Machine-learning estimates, not calculations

ML-r2SCAN+rVV10 gives a SrPd2(100) [Fd-3m]/ZnGa2Se4(001) [I-4] stack (remark: this method failed a lab check: work of separation) a work of separation of 2.5 J/m².
ML-r2SCAN+rVV10 gives a MoO2(10-1) [P2_1/c]/GeO2(10-10) [P3_121] stack (remark: this method failed a lab check: work of separation) a work of separation of 3.1 J/m².
ML-r2SCAN+rVV10 predicts that a TaC(100) [Fm-3m]/Ta2GaC(0001) [P6_3/mmc] stack has a work of separation of 4 J/m².
ML-r2SCAN+rVV10 predicts that a ThGe(100) [Fm-3m]/CdSe(10-10) [P6_3mc] stack (remark: this method failed a lab check: work of separation) has a work of separation of 0.9 J/m².
ML-r2SCAN+rVV10 gives AgMg(110) on top of MgO(110) (remark: this method failed a lab check: a work of adhesion's change between two substrates) a work of separation of 1.7 J/m².
ML-r2SCAN+rVV10 predicts that a NdHg(110) [Pm-3m]/SiO2(10-10) [P3_221] stack (remark: this method failed a lab check: work of separation) has a work of separation of 2.8 J/m².
ML-r2SCAN+rVV10 predicts that an Al2O3(100) [C2/m]/Bi2TeO5(100) [Aem2] stack has a work of separation of 0.5 J/m².
ML-r2SCAN+rVV10 predicts that Im-3m Nb(110) on Fd-3m PrPt2(110) has a work of separation of 3.8 J/m².
ML-r2SCAN+rVV10 predicts that Ce(001) on top of rock salt-type TaN(001) (remark: this method has passed no lab check, and failed one on pairs that react) has a work of separation of 2.2 J/m².
ML-r2SCAN+rVV10 predicts that C2/c GdNbO4(22-1) on R-3m MgAl2Se4(0001) has a work of separation of 0.5 J/m².
ML-r2SCAN+rVV10 predicts that Fd-3m YNi2(110) on Fd-3m LiGa(110) has a work of separation of 2.7 J/m².
ML-r2SCAN+rVV10 predicts that a LaAsTe(101) [Pnma]/SrAs(10-10) [P-62m] stack has a work of separation of 0.9 J/m².
ML-r2SCAN+rVV10 gives a PtSe2(0001) [P-3m1]/AlGaN2(010) [Pmc2_1] [wurtzite (10-10)] stack (remark: this method failed a lab check: work of separation) a work of separation of 0.5 J/m².
ML-r2SCAN+rVV10 predicts that P-3m1 Ni2In3(0001) on Pm-3m YB6(111) has a work of separation of 1.3 J/m².
ML-r2SCAN+rVV10 gives a Nb4N5(001) [I4/m]/NdTe(100) [Fm-3m] stack a work of separation of 1.5 J/m².
ML-r2SCAN+rVV10 gives an Ag3Sn(001) [Pmmn]/Ca2PI(10-14) [R-3m] stack (remark: this method failed a lab check: work of separation) a work of separation of 0.7 J/m².
ML-r2SCAN+rVV10 gives a LaB6(111) [Pm-3m]/LaS(100) [Fm-3m] stack a work of separation of 1.1 J/m².
ML-r2SCAN+rVV10 predicts that a SrF2(111) [Fm-3m]/Pd3P2S8(0001) [P-3m1] stack has a work of separation of 0.1 J/m².
ML-r2SCAN+rVV10 gives a W(110) [Im-3m]/WC(11-20) [P-6m2] stack a work of separation of 5.5 J/m².
ML-r2SCAN+rVV10 predicts that AgMg(110) on top of Ca-terminated CaZrO3(010) (remark: this method failed a lab check: a work of adhesion's change between two substrates) has a work of separation of 1 J/m².
ML-r2SCAN+rVV10 gives a Ru2Si(010) [Pnma]/WB2(0001) [P6_3/mmc] stack a work of separation of 5.7 J/m².
ML-r2SCAN+rVV10 gives a Bi2Al4O9(100) [Pbam]/Cu3TaSe4(110) [P-43m] stack a work of separation of 1.2 J/m².
ML-r2SCAN+rVV10 predicts that a CuTe(001) [Pmmn]/Ru5Si3(010) [Pbam] stack has a work of separation of 1.4 J/m².
ML-r2SCAN+rVV10 gives a Mo2C(010) [Pbcn]/Ti5Al2C3(0001) [R-3m] stack a work of separation of 4.7 J/m².